junction between BiAlO3 and AgTaO3, (001) orientation, at the in-plane lattice constant of NdGaO3 by an ML model of a dielectric-dependent hybrid + SOC (remark: this method failed a lab check) -> band offset CBM(second layer) − CBM(first layer) 0.5 eV
cubic V6GeSb [Pm-3] by ML-r2SCAN -> free-carrier plasma frequency 2.8 eV
tetragonal BiVO4 (bismuth vanadate) [I41/amd], H interstitial by ML-DD-RSH-CAM (remark: further charges may be stable) -> (+1/0) CTL above the VBM 2.5 eV
monoclinic SrHf(PO4)2 [C2/m], vacant Sr site, in the growth limit that most favours this defect by ML-r²SCAN with HSE06 band edges (remark: further charges may be stable) -> defect formation enthalpy with the Fermi energy at midgap 0.1 eV